{"formula": "In2Ga2SbP3", "sg": "I-42d", "case": "native Sb interstitial (Sb_i), under the most favorable growth conditions for the defect", "xc": "ML-r2SCAN with HSE06 band edges", "remark": "further charges may be stable", "formation energy with the Fermi level at midgap [eV]": 3.6}
{"formula": "Mg8TeS7", "sg": "P2_12_12_1", "case": "native Mg interstitial (Mg_i), under the most favorable growth conditions for the defect", "xc": "ML-r2SCAN with HSE06 band edges", "remark": "further charges may be stable", "formation energy with the Fermi level at midgap [eV]": 0.4}
{"formula": "Bi6IrO12", "sg": "P-1", "case": "Fe on Ir's site, in the growth that favours it most", "xc": "ML-r2SCAN with HSE06 band edges", "remark": "further charges may be stable", "formation energy with the Fermi level at midgap [eV]": 0.7}
{"formula": "Ca2Ta2O7", "sg": "Cmcm", "case": "H interstitial defect (H_i)", "xc": "an ML model of the study of a defect (r2SCAN, against HSE06's band edges)", "remark": "further charges may be stable", "defect formation energy at mid-gap under the most favorable growth conditions [eV]": 0.0}
{"formula": "Li3HoP2", "sg": "P-3m1", "case": "Ho on the Li site (Ho_Li), under the most favorable growth conditions for the defect", "xc": "ML-r2SCAN with HSE06 band edges", "remark": "further charges may be stable", "formation energy with the Fermi level at midgap [eV]": 0.3}
{"formula": "fluorite PuO2", "case": "C incorporated on the O sublattice (C_O), under the most favorable growth conditions for the defect", "xc": "ML-r2SCAN with HSE06 band edges", "remark": "further charges may be stable", "formation energy with the Fermi level at midgap [eV]": 5.1}
{"formula": "Cd2Ge2AsP3", "sg": "C2", "case": "vacancy on the Ge sublattice (V_Ge), under the most favorable growth conditions for the defect", "xc": "ML-r2SCAN with HSE06 band edges", "remark": "further charges may be stable", "formation energy with the Fermi level at midgap [eV]": 1.6}
{"formula": "Ba3ZnNb2O9", "sg": "P-3m1", "case": "Mg interstitial defect (Mg_i), under the most favorable growth conditions for the defect", "xc": "ML-r2SCAN with HSE06 band edges", "remark": "further charges may be stable", "formation energy with the Fermi level at midgap [eV]": 0.7}
{"formula": "Nd3IrO7", "sg": "Pm", "case": "vacancy on the O sublattice (V_O), under the most favorable growth conditions for the defect", "xc": "ML-r2SCAN with HSE06 band edges", "remark": "further charges may be stable", "formation energy with the Fermi level at midgap [eV]": 1.0}
{"formula": "AlTaO4", "sg": "C2/m", "case": "F on O's site, in the growth that favours it most", "xc": "ML-r2SCAN with HSE06 band edges", "remark": "further charges may be stable", "formation energy with the Fermi level at midgap [eV]": -0.6}
{"formula": "Na2ZnPtO4", "sg": "P2/m", "case": "interstitial H, in the growth that favours it most", "xc": "ML-r2SCAN with HSE06 band edges", "remark": "further charges may be stable", "formation energy with the Fermi level at midgap [eV]": 1.4}
{"formula": "SrNiF6", "sg": "R-3m", "case": "Li on Sr's site, in the growth that favours it most", "xc": "ML-r2SCAN with HSE06 band edges", "remark": "further charges may be stable", "formation energy with the Fermi level at midgap [eV]": 2.4}
{"formula": "Sr2Hf3O8", "sg": "C2/m", "case": "Ce incorporated on the Hf sublattice (Ce_Hf), under the most favorable growth conditions for the defect", "xc": "ML-r2SCAN with HSE06 band edges", "remark": "further charges may be stable", "formation energy with the Fermi level at midgap [eV]": 0.8}
{"formula": "ZnBeSi2N4", "sg": "I-4", "case": "Li incorporated on the Zn sublattice (Li_Zn), under the most favorable growth conditions for the defect", "xc": "ML-r2SCAN with HSE06 band edges", "remark": "further charges may be stable", "formation energy with the Fermi level at midgap [eV]": 1.0}
{"formula": "AlSb", "case": "Co interstitial defect (Co_i)", "xc": "an ML model of the study of a defect (r2SCAN, against HSE06's band edges)", "remark": "further charges may be stable", "defect formation energy at mid-gap under the most favorable growth conditions [eV]": 2.2}
{"formula": "AgGa3As2Se2", "sg": "P-4m2", "case": "Pt on Ga's site, in the growth that favours it most", "xc": "ML-r2SCAN with HSE06 band edges", "remark": "further charges may be stable", "formation energy with the Fermi level at midgap [eV]": 2.5}
{"formula": "CsAs2Se3", "sg": "Pnma", "case": "F incorporated on the Se sublattice (F_Se), under the most favorable growth conditions for the defect", "xc": "ML-r2SCAN+rVV10 with HSE06 band edges", "remark": "further charges may be stable", "formation energy with the Fermi level at midgap [eV]": 0.9}
{"formula": "CaFeO2", "sg": "P63/mmc", "case": "F on O's site, in the growth that favours it most", "xc": "ML-r2SCAN with HSE06 band edges", "remark": "further charges may be stable", "formation energy with the Fermi level at midgap [eV]": 1.6}
{"formula": "MgZn2Te3", "sg": "Cc", "case": "Li incorporated on the Zn sublattice (Li_Zn), under the most favorable growth conditions for the defect", "xc": "ML-r2SCAN+rVV10 with HSE06 band edges", "remark": "further charges may be stable", "formation energy with the Fermi level at midgap [eV]": -0.1}
{"formula": "MgZnO2", "sg": "P3m1", "case": "Ag incorporated on the Mg sublattice (Ag_Mg)", "xc": "an ML model of the study of a defect (r2SCAN, against HSE06's band edges)", "remark": "further charges may be stable", "defect formation energy at mid-gap under the most favorable growth conditions [eV]": 1.8}
{"formula": "CaGa2P2", "sg": "R-3m", "case": "Pd incorporated on the Ca sublattice (Pd_Ca), under the most favorable growth conditions for the defect", "xc": "ML-r2SCAN with HSE06 band edges", "remark": "further charges may be stable", "formation energy with the Fermi level at midgap [eV]": 0.7}
{"formula": "Y2ZrSnO6", "sg": "C2", "case": "vacancy on the O sublattice (V_O), under the most favorable growth conditions for the defect", "xc": "ML-r2SCAN with HSE06 band edges", "remark": "further charges may be stable", "formation energy with the Fermi level at midgap [eV]": 2.6}
{"formula": "YP4", "sg": "P4_12_12", "case": "vacancy on the Y sublattice (V_Y), under the most favorable growth conditions for the defect", "xc": "ML-r2SCAN with HSE06 band edges", "remark": "further charges may be stable", "formation energy with the Fermi level at midgap [eV]": 2.7}
{"formula": "Cd5Se4S", "sg": "P3m1", "case": "N incorporated on the S sublattice (N_S)", "xc": "an ML model of the study of a defect (r2SCAN+rVV10, against HSE06's band edges, with one trapped carrier's self-interaction removed)", "remark": "further charges may be stable", "defect formation energy at mid-gap under the most favorable growth conditions [eV]": 2.9}
{"formula": "Mn5SeS4", "sg": "C2/m", "case": "vacancy on the Mn sublattice (V_Mn), under the most favorable growth conditions for the defect", "xc": "ML-r2SCAN with HSE06 band edges", "remark": "further charges may be stable", "formation energy with the Fermi level at midgap [eV]": -0.3}
{"formula": "antifluorite Mg2Si", "case": "Si on the Mg site (Si_Mg), under the most favorable growth conditions for the defect", "xc": "ML-r2SCAN with HSE06 band edges", "remark": "further charges may be stable", "formation energy with the Fermi level at midgap [eV]": 1.5}
{"formula": "NdScTe3", "sg": "R-3c", "case": "Be incorporated on the Sc sublattice (Be_Sc)", "xc": "an ML model of the study of a defect (r2SCAN, against HSE06's band edges, with one trapped carrier's self-interaction removed)", "remark": "further charges may be stable", "defect formation energy at mid-gap under the most favorable growth conditions [eV]": 0.7}
{"formula": "high-temperature hexagonal BaAl2O4", "case": "N incorporated on the O sublattice (N_O)", "xc": "an ML model of the study of a defect (r2SCAN, against HSE06's band edges)", "remark": "further charges may be stable", "defect formation energy at mid-gap under the most favorable growth conditions [eV]": 2.2}
{"formula": "HoOF", "sg": "R-3m", "case": "F on the O site (F_O), under the most favorable growth conditions for the defect", "xc": "ML-r2SCAN with HSE06 band edges", "remark": "further charges may be stable", "formation energy with the Fermi level at midgap [eV]": -1.5}
{"formula": "Hf3SiO8", "sg": "I-42m", "case": "H interstitial defect (H_i), under the most favorable growth conditions for the defect", "xc": "ML-r2SCAN with HSE06 band edges", "remark": "further charges may be stable", "formation energy with the Fermi level at midgap [eV]": 1.4}
{"formula": "MgZnSi2P4", "sg": "P2221", "case": "Cu on Zn's site", "xc": "an ML model of the study of a defect (r2SCAN, against HSE06's band edges)", "remark": "further charges may be stable", "defect formation energy at mid-gap under the most favorable growth conditions [eV]": 0.4}
{"formula": "La3CuS5", "sg": "P6_3cm", "case": "S on the La site (S_La), under the most favorable growth conditions for the defect", "xc": "ML-r2SCAN with HSE06 band edges", "remark": "further charges may be stable", "formation energy with the Fermi level at midgap [eV]": 1.6}